Rough figures, taken from calculations and perturbed at random

{"formula": "monoclinic HfO2", "sg": "P21/c", "case": "N on O's site next to Y on Hf's site", "xc": "approximate DFT-HSE06", "remark": "the host may rearrange around N_O–Y_Hf(+2); the host may rearrange around N_O(+3)", "binding energy (positive if they attract) (N_O(+3) + Y_Hf(-1) → N_O–Y_Hf(+2)) [eV]": 1.07}
{"formula": "wurtzite GaN", "sg": "P63mc", "case": "Be on Ga's site next to Ge on Ga's site", "xc": "approximate DFT-HSE06", "binding energy (positive if they attract) (Be_Ga(-1) + Ge_Ga(+1) → Be_Ga–Ge_Ga(0)) [eV]": 0.53}